Surrogate-model predictions

When I migration by the interstitial mechanism in CaF2 in Fm-3m (fluorite-type, charge -1) is calculated with ML-estimated DFT (r2SCAN), the migration barrier is 1.39 eV.
We ran estimated hybrid DFT (HSE06) on Cl on As's site next to Mo on Ga's site in zinc-blende GaAs in F-43m and found that its binding energy (positive if they attract) (Cl_As(0) + Mo_Ga(0) → Cl_As–Mo_Ga(0)) is 1.08 eV.
When a pair made of a Cr interstitial defect and substitutional Sc (Cr(i)–Sc(Si)) in diamond cubic Si in No. 227 is calculated with ML-estimated hybrid DFT (HSE06), the binding energy (positive if they attract) (between neutral defects) is 1.77 eV.
We ran estimated hybrid DFT (HSE06) on a pair made of a vanadium interstitial defect and Al replacing Hf in m-HfO2 and found that its binding energy (positive if they attract) (Al_Hf(-1) + vanadium_i(+2) → Al_Hf–vanadium_i(+1)) is 1.43 eV.
We ran surrogate hybrid DFT (HSE06) on a pair made of Pd replacing C and P replacing C (Pd(C)–P(C)) in 4H-SiC and found that its binding energy (positive if they attract) (Fermi level at mid-gap) is 0.08 eV.
We ran ML-predicted hybrid DFT (HSE06) on a pair made of a H interstitial defect and Y replacing Ga (H(i)–Y(Ga)) in hexagonal GaN and found that its binding energy (positive if they attract) (between neutral defects) is 0.54 eV.
We ran ML-predicted hybrid DFT (HSE06) on a pair made of Si replacing Sn and Mg replacing Sn (Si(Sn)–Mg(Sn)) in rutile SnO2 in No. 136 and found that its binding energy (positive if they attract) (Fermi level at the conduction band's bottom) is 0.27 eV.
We ran estimated hybrid DFT (HSE06) on S on P's site next to Sn on Ga's site in zinc-blende GaP in F-43m (remark: shallow levels aren't counted) and found that its transition level above valence band (+2/0) is 1.79 eV.
When diffusion of C-site vanadium via C vacancies in rock-salt TiC is calculated with ML-estimated DFT (r2SCAN), the migration barrier is 4.71 eV.
We ran ML-hybrid DFT (HSE06) on a pair made of a vanadium interstitial defect and Zn replacing Ge in hexagonal GeO2 and found that its binding energy (positive if they attract) (Zn_Ge(-2) + vanadium_i(+2) → Zn_Ge–vanadium_i(0)) is 3.7 eV.
When a pair made of K replacing W and C replacing W (K(W)–C(W)) in 2H-WSe2 is calculated with estimated hybrid DFT (HSE06) (remark: shallow levels aren't counted), the transition level above valence band (-2/-3) is 1.15 eV.
When a pair made of a K interstitial defect and Sn replacing Si (K(i)–Sn(Si)) in α-quartz SiO2 is calculated with ML-estimated hybrid DFT (HSE06) (remark: shallow levels aren't counted), the transition level above valence band (+1/-1) is 4.98 eV.
We ran ML-estimated hybrid DFT (HSE06) on a pair made of substitutional Pd and substitutional P (Pd(Ge)–P(Ge)) in Ge-I and found that its binding energy (positive if they attract) (P_Ge(+1) + Pd_Ge(-2) → P_Ge–Pd_Ge(-1)) is 0.85 eV.
We ran estimated hybrid DFT (HSE06) on a pair made of Se replacing O and Ca replacing Ga (Se(O)–Ca(Ga)) in β-Ga2O3 and found that its binding energy (positive if they attract) (Ca_Ga(0) + Se_O(+4) → Ca_Ga–Se_O(+4)) is 1.92 eV.
When diffusion of P-site C via P vacancies in zinc-blende InP (charge state 0) is calculated with ML-estimated DFT (r2SCAN), the migration barrier is 2.23 eV.
We ran ML-estimated hybrid DFT (HSE06) on a pair made of Y replacing Si and O replacing N (Y(Si)–O(N)) in beta-Si3N4 in No. 176 (remark: shallow levels aren't counted) and found that its transition level above valence band (+1/0) is 0.18 eV.
We ran ML-estimated hybrid DFT (HSE06) on a pair made of Be replacing Si and Al replacing Zr (Be(Si)–Al(Zr)) in zircon-type ZrSiO4 and found that its binding energy (positive if they attract) (Al_Zr(-1) + Be_Si(0) → Al_Zr–Be_Si(-1)) is 0.82 eV.
We ran surrogate hybrid DFT (HSE06) on a pair made of Si replacing Al and Cl replacing N (Si(Al)–Cl(N)) in wurtzite AlN and found that its binding energy (positive if they attract) (Fermi level at mid-gap) is -1.43 eV.
When a pair made of a Be interstitial defect and Hf replacing In (Be(i)–Hf(In)) in bixbyite In2O3 in No. 206 is calculated with surrogate hybrid DFT (HSE06), the binding energy (positive if they attract) (between neutral defects) is -0.73 eV.
When C on La's site next to Ta on La's site in hexagonal La2O3 in P-3m1 is calculated with surrogate hybrid DFT (HSE06), the binding energy (positive if they attract) (C_La(+4) + Ta_La(+2) → C_La–Ta_La(+6)) is -0.06 eV.
We ran surrogate hybrid DFT (HSE06) on a pair made of Te replacing O and N replacing O (Te(O)–N(O)) in α-Al2O3 in No. 167 and found that its binding energy (positive if they attract) (N_O(-1) + Te_O(0) → N_O–Te_O(-1)) is 0.15 eV.
We ran estimated hybrid DFT (HSE06) on a pair made of a N interstitial defect and the Zn vacancy (N(i)–V(Zn)) in wurtzite ZnO in No. 186 and found that its binding energy (positive if they attract) (v_Zn(0) + N_i(+1) → v_Zn–N_i(+1)) is 3.46 eV.
When a pair made of a C interstitial defect and W replacing Zr (C(i)–W(Zr)) in HfZrO4 in No. 7 (an ordered alloy) is calculated with surrogate hybrid DFT (HSE06), the binding energy (positive if they attract) (Fermi level at the conduction band's bottom) is 0.23 eV.
When a pair made of the Sc vacancy and Zn replacing Sc (V(Sc)–Zn(Sc)) in cubic Sc2O3 in No. 206 is calculated with estimated hybrid DFT (HSE06), the binding energy (positive if they attract) (Zn_Sc(0) + v_Sc(+1) → Zn_Sc–v_Sc(+1)) is 1.16 eV.